Machine-learning estimates, not calculations

We ran surrogate HSE06 on a complex of Be on the Hf site and Si in place of one Hf atom in monoclinic HfO2 [P21/c] (remark: shallow levels aren't counted) and found that its transition level below conduction band (+1/0) is 4.93 eV.

When the interstitial Au atom, q = -1 in silicon is calculated with estimated r2SCAN, the energy barrier for diffusion (excluding formation) is 0.51 eV.

When Si on Ga moving with a neighbouring V_Ga, q = -2 in GaSb [F-43m] (zinc-blende) is calculated with ML-r2SCAN, the activation energy for migration is 1.86 eV.

When the first-neighbour pair formed by the Al-on-Ti substitution and Y occupying one Ti site in rutile TiO2 is calculated with ML-HSE06 (remark: shallow levels aren't counted), the transition level above valence band (0/-2) is 0.69 eV.

We ran surrogate HSE06 on a complex of the aluminum vacancy and a vacancy on the aluminum site in sapphire (Al2O3) (remark: shallow levels aren't counted) and found that its 0/-1 thermodynamic level (from VBM) is 1.6 eV.

We ran surrogate HSE06 on the nearest-neighbour configuration of the Ga-on-S substitution and Mg on the Mo sublattice in bulk 2H-MoS2 and found that its binding energy in the neutral charge state is 1.63 eV.

When a Mn_Ga substitution paired with Ni in place of one Ga atom in wurtzite GaN is calculated with surrogate HSE06, the energy gain upon Mn_Ga(0) + Ni_Ga(-1) → Mn_Ga–Ni_Ga(-1) is 0.2 eV.

We ran ML-HSE06 on Fe migration by the interstitial mechanism in Cu2O [Pn-3m] (cuprite, charge +3) and found that its energy barrier for diffusion (excluding formation) is 0.63 eV.

When the nearest-neighbour pair of an interstitial F atom and substitutional C on the In site in bixbyite In2O3 [Ia-3] is calculated with ML-HSE06 (remark: shallow levels aren't counted), the ε(+1/0) above the valence band maximum is 1.14 eV.

We ran estimated HSE06 on the As_O-N_O pair in baddeleyite (ZrO2) (remark: shallow levels aren't counted) and found that its +8/+6 thermodynamic level (from VBM) is 0.56 eV.

When the nearest-neighbour configuration of the Ca_Al substitutional defect and substitutional S on the O site in rhombohedral LaAlO3 [R-3c] is calculated with surrogate HSE06 (remark: shallow levels aren't counted), the transition level for +1/-1 relative to the VBM is 1.89 eV.

When the first-neighbour pair formed by Te substituting for As and one Cr atom in an interstitial position in zinc-blende GaAs is calculated with ML-predicted HSE06 (remark: shallow levels aren't counted), the ε(+2/+1) referenced to the valence band edge is 0.57 eV.

We ran ML-estimated HSE06 on a nearest-neighbor pair of P replacing a Ca atom and a P atom occupying a Ca site in CaF2 [Fm-3m] (remark: shallow levels aren't counted) and found that its location of ε(0/-2) above the valence band edge is 6.45 eV.

When In on Si's site next to vanadium (V, which isn't a vacancy) on Si's site in zinc-blende SiGe [F-43m] (an ordered alloy) is calculated with ML-estimated hybrid DFT (HSE06), the binding energy E_b for In_{Si}[-1] + vanadium_{Si}[-1] ⇌ (In_{Si}-vanadium_{Si})[-2] (isolated defects minus complex) is -0.23 eV.

When the first-neighbour pair formed by the Re-on-Zn substitution and a single Al atom replacing Zn in zinc-blende ZnSe is calculated with ML-estimated HSE06 (remark: shallow levels aren't counted), the +1/0 level, VBM-referenced is 2 eV.

When a single Ga atom replacing Si as a nearest neighbour of the O-on-Si substitution in 4H-SiC is calculated with ML-HSE06, the energy lowering upon pairing, Ga_Si(-1) + O_Si(+2) → Ga_Si–O_Si(+1) is 1.18 eV.